Approximate values: calculated results with some random noise added.

The approximate r2SCAN result for the E_m (3D, upper bound) of diffusion of O-site F via O vacancies in monoclinic ZrO2 (+3 charge state) (remark: The guest and the vacancy have formal charges of one sign, so they may repel, and be kept together only by the definition) is 1.70 eV.
For the electron injection barrier for the tungsten disilicide (110)/monolayer hafnium diselenide contact (remark: this method failed a lab check: a barrier's change between two contacts, against spectra), the approximate r2SCAN+rVV10 with HSE06 band edges value is about -0.08 eV.
The approximate HSE06 functional places the VBO (GaAs − Ge) for the interface of GaAs grown on (110) germanium at -0.77 eV.
Question: For Se in place of As or P at the interface of In0.5Ga0.5P on GaAs(001) (1.56×10¹⁴ per cm²), what is the interfacial segregation energy relative to bulk GaAs in approximate HSE06? Answer: about -0.16 eV.
The approximate r2SCAN prediction for the relative energy when substituting for Ge in the first Si0.5Ge0.5 atomic layer (main interface site = 0) of substitutional In on Ge or Si sites at the Si0.5Ge0.5/Ge(001) interface (incorporated dose: 1.55x10^14 at/cm2) (remark: the alloy is an ordered stand-in) is about 0.1 eV.
With the approximate r2SCAN+rVV10 with HSE06 band edges functional, the hole injection barrier for lanthanum aluminate (11-20) (R-3c) contacted by Nb3Au(110) (Pm-3n) (remark: this method failed a lab check: a barrier's change between two metals on one substrate) works out to 4.2 eV.
Method: approximate r2SCAN+rVV10; property: work per unit area to separate the interface into two free surfaces; structure: indium nitride (11-20) (P6_3mc) covered by SrTl(110) (Pm-3m) (remark: this method failed a lab check: work of separation); value: 1.50 J/m2.
As for substitutional C on the Ge site at the GaAs/Ge(110) interface (incorporated dose: 1.46x10^14 at/cm2), the energy of the substitutional solute deep inside the Ge region, relative to the primary interface site with approximate HSE06 comes out at 0.17 eV.
For Bi_N at the Al0.25Ga0.75N/GaN(0001) interface (incorporated dose: 2.85x10^14 at/cm2), the interfacial segregation energy relative to bulk GaN expected from approximate r2SCAN is about 0.0 eV.
In this work, the ε(2+/+) − E_v for a complex of Ge on the Y site and Al on the Y site (Ge_Y–Al_Y) in cubic Y2O3 at the approximate HSE06 level is about 1.62 eV.
Approximate r2SCAN puts the highest TS energy among impurity hops for diffusion of O-site S via O vacancies in magnesium oxide MgO (neutral) at about 5.1 eV.
Here the three-dimensional migration energy for diffusion of interstitial Mo in gallium arsenide GaAs (neutral) (remark: If the spin changes on the way, to 4 unpaired electrons, the barrier in r2SCAN could be as low as 1.26 eV; If the spin changes on the way, to 4 unpaired electrons, the barrier in HSE06 could be as low as 1.27 eV; If the spin changes on the way, to 2 unpaired electrons, the barrier in r2SCAN in the smaller cell could be as low as 1.69 eV) is given by approximate r2SCAN as about 2.00 eV.
The Φ_Bn shift obtained with approximate HSE06 (VASP, unrelaxed, k points: 2) for P substituting for Si in plane 4 (site 4, 4 Si neighbors) at the a-Ti0.50Si0.50/Si interface, sample 14 is -0.5 eV.
Going by approximate r2SCAN+rVV10, the unrelaxed work of separation W_sep for monolayer SnS on VSe2 should be 0.13 J/m2.
Note on Sn substituting for Al, Ga or In at the In0.5Al0.5As/In0.5Ga0.5As(001) interface (incorporated dose: 1.44x10^14 at/cm2): partition energy in In0.5Al0.5As relative to In0.5Ga0.5As with approximate HSE06 is 0.1 eV.
The approximate r2SCAN+rVV10 functional places the unrelaxed work of separation W_sep for the tungsten(100)/monolayer α-In2Se3 (octahedral indium down) contact (remark: the sheet didn't stay whole) at 5.18 J/m2.
Result for F on O's site next to N on O's site in α-quartz GeO2 (P3121) (remark: F_O–N_O(0) has rearranged away from the named sites; at or just beyond a band edge in HSE06), approximate r2SCAN level, ε(0/2-) − E_v: 4.74 eV.
Checked the approximate HSE06+SOC VBO (In0.3125Al0.6875As − In0.5625Al0.4375P) for the In0.3125Al0.6875As/In0.5625Al0.4375P heterojunction, pseudomorphic on InP(110) and got 0.38 eV.
